Estimated by a model fitted to DFT

Formula & Symmetry & Case & Method & Result \\
\hline
quartz (SiO2) & P3221 & Zr_Si-Be_i complex & ML-HSE06 & binding energy at E_F = the conduction band's bottom 0.63 eV \\
beta-Si3N4 & - & nearest-neighbor pair of a Li atom occupying a Si site and C at a N site & ML-HSE06 & binding energy of the complex formed via C_N(+1) + Li_Si(+1) → C_N–Li_Si(+2) 3.74 eV \\